Crystal  Space group  Case  Method  Remark  Result
CdTe–MgS<sub>0.125</sub>Te<sub>0.875</sub> heterointerface, (001) orientation, at the in-plane lattice constant of CdSe<sub>0.1875</sub>Te<sub>0.8125</sub>  -  -  ML-HSE06+SOC  this method failed a lab check  valence band lineup (CdTe measured from MgS<sub>0.125</sub>Te<sub>0.875</sub>) 0.7 eV
Cd (0001) on scheelite-structured CaMoO<sub>4</sub> (112)  -  -  ML-r²SCAN+rVV10 with HSE06 band edges  -  electron Schottky barrier 0.5 eV
amorphous Sb69Ga31 oxide  -  -  ML-r²SCAN  a learned potential made the glass  static relative permittivity 14
Si<sub>0.34375</sub>Ge<sub>0.625</sub>Sn<sub>0.03125</sub>–GaAs<sub>0.125</sub>P<sub>0.0625</sub>Sb<sub>0.8125</sub> heterointerface, (110) orientation, at the in-plane lattice constant of Cd<sub>0.375</sub>Mg<sub>0.625</sub>Se  -  -  ML-HSE06+SOC  this method failed a lab check  conduction band lineup (GaAs<sub>0.125</sub>P<sub>0.0625</sub>Sb<sub>0.8125</sub> measured from Si<sub>0.34375</sub>Ge<sub>0.625</sub>Sn<sub>0.03125</sub>) 0.6 eV
PdPr3Te2  C2/m  -  ML-r²SCAN+rVV10  -  formation energy per atom -1.4 eV atom⁻¹
tetragonal Ni<sub>2</sub>CoZrP  I4/mmm, tetragonal  -  ML-r²SCAN+rVV10  -  predicted band-gap energy 0.0 eV
Ni2In3  P-3m1  -  ML-r²SCAN  -  electron-phonon resistivity at 300 K 7 μΩ cm
tetragonal PtNiMn<sub>6</sub>  P4/mmm, tetragonal  -  ML-r²SCAN  -  plasma frequency ω<sub>p</sub> 3.8 eV
Ba5Sb2O8  Cm  temperature: 300  ML-r²SCAN  -  κ<sub>L</sub> (avg., isotopically pure, 300 K, r2SCAN-BTE) 0.9 W/m·K
La<sub>0.86</sub>Sr<sub>0.14</sub>O<sub>x</sub>N<sub>y</sub> glass (N/(N+O) = 0.35)  -  -  ML-r²SCAN  a learned potential made the glass  static relative permittivity 26
tetragonal ZnPd<sub>5</sub>MnSe<sub>2</sub>(116)  I-4m2, tetragonal  -  ML-r²SCAN  -  workfunction 4.8 eV
rhombohedral W<sub>3</sub>PtCaO<sub>12</sub>  R-3, rhombohedral  neutral calcium-site vacancy, calcium chemical potential at its upper limit  ML-r²SCAN  -  energy of formation 10.3 eV
BL SnCr<sub>2</sub>Se<sub>4</sub>  -  -  ML-r²SCAN+rVV10  this method failed a lab check  energy per unit area required to separate the layers 0.39 J/m²
cubic ZnLiK<sub>2</sub>F<sub>6</sub>  Fm-3m, cubic  -  ML-r²SCAN  -  plasma frequency ω<sub>p</sub> 1.3 eV
amorphous Al<sub>2</sub>O<sub>3</sub> covered by TcZr  -  -  ML-r²SCAN  a learned potential made the glass  W<sub>sep</sub> (unrelaxed) 3.1 J/m²
La<sub>0.55</sub>Si<sub>0.45</sub>O<sub>x</sub>N<sub>y</sub> glass (N/(N+O) = 0.4)  -  -  an ML model of a learned potential  -  density (d) 5.1 g/cm3